Machine-learning estimates for real and hypothetical materials (not simulated directly)

According to ML-DFT-r2SCAN, a neutral vacant Pd site in orthorhombic intermetallic Nb4Mn2Pd5 [Ibam] (palladium chemical potential at its upper limit) has a defect formation enthalpy ΔH_f of 2.26 eV.
At the ML-DFT-r2SCAN level, a (100) slab of orthorhombic intermetallic Ca4Pd3Au [Pmm2] shows a work function of 2.87 eV.
According to ML-DFT-r2SCAN, a-SiO2/(Li,Ge)O_x/a-HfO2 (Li:Ge = 75:25 in the interlayer) (remark: a learned potential made the glass; this method failed a lab check; the HfO2 is largely crystalline) has a threshold voltage shift of -0.713 V.
At the ML-DFT-r2SCAN level, monoclinic CrNb4C2S4 [P2/m] shows a K_0 of 131 GPa.
According to ML-r²SCAN+rVV10, monoclinic SrAlO(AsO4) [C2/c] has a K_0 of 122 GPa.
At the ML-DFT-PBEsol level, KLiMg2Si4O10F2 [C2/m] shows an ε_s of 6.53.
At the ML-DFT-r2SCAN level, SnPd on amorphous HfO2 (remark: a learned potential made the glass) shows an unrelaxed work of separation of 0.45 J/m^2.
According to ML-r²SCAN+rVV10, triclinic C14H10BrNO2 [P-1] has an effective mass (holes) of 7.9 m₀.
According to ML-r²SCAN+rVV10, tetragonal SrAl2O2F4 [I4/mmm] has a K_0 of 134 GPa.
At the ML-r²SCAN+rVV10 level, melt-quenched amorphous silicon niobium oxynitride (Si$_{0.68}$Nb$_{0.32}$O$_{1.148}$N$_{0.674}$) (remark: a learned potential made the glass) shows an E_form of -2.14 eV/atom.
According to ML-DFT-r2SCAN, a (10-1) slab of monoclinic Sr2SnO4 (strontium tin oxide) [P21/c] has an ionization energy of 5.21 eV.
At the ML-r²SCAN+U level, triclinic CoPdOs2O6 (cobalt palladium osmium oxide) [P-1] (remark: without LO-TO splitting) shows a maximum zone-center phonon frequency (no LO-TO splitting) of 728 cm⁻¹.
According to ML-r²SCAN+rVV10, a (001) slab of orthorhombic InBr3 (indium bromide) [Cmcm] (from the bulk band edges) has an ionization energy of 7.35 eV.
At the ML-r²SCAN+rVV10 with HSE06 band edges level, Cl on Te's site in AgInTeS [Cc] (in the growth that favours it most) (remark: further charges may be stable) shows a defect formation energy E^f for a mid-gap Fermi level of 0.69 eV.
At the ML-DFT-r2SCAN level, amorphous Hf85Si10Nb5 oxide (remark: a learned potential made the glass) shows a static relative permittivity of 17.5.
At the ML-r²SCAN+rVV10 level, hexagonal Ba4OBr6 [P63mc] (remark: without LO-TO splitting) shows a maximum zone-center phonon frequency (no LO-TO splitting) of 321 cm⁻¹.
At the ML-DFT-HSE06 level, cubic V4SiTe8 [F-43m] shows a predicted bandgap of 0.00 eV.
According to ML-r²SCAN+rVV10, melt-quenched amorphous In2O3-SnO2-ZnO-Al2O3 (28.1 mol% In2O3, 20.5 mol% ZnO and 8.9 mol% Al2O3, balance SnO2) (remark: a learned potential made the glass) has a modulus of elasticity in tension of 116 GPa.
At the ML-r²SCAN with HSE06 band edges level, a vacant Te site in triclinic HfTe7Se8O32 [P1] (remark: further charges may be stable) shows a trap level E_t − E_v (0/-) of 1.27 eV.
According to ML-DFT-r2SCAN, Rh2Ni3Au4Hg2Pb8 [Cmmm] has a predicted bandgap of 0.00 eV.
At the ML-DFT-r2SCAN level, rhombohedral intermetallic Zr2WCo3 [R-3m] shows a predicted bandgap of 0.00 eV.
According to ML-r²SCAN+rVV10, triclinic Cs2YbMgSnBi [P-1] (remark: without LO-TO splitting) has a maximum zone-center phonon frequency (no LO-TO splitting) of 238 cm⁻¹.
At the ML-HSE06 on a learned potential's paths level, vacancy-mediated Zn self-diffusion in triclinic Y2ZnGeO6 [P-1] (ion charge: 3, path: the easiest) shows a diffusion barrier of 1.14 eV.
At the ML-DFT-HSE06 level, monoclinic LiTl2TaS4 (lithium thallium tantalum sulfide) [C2] shows a predicted bandgap of 2.66 eV.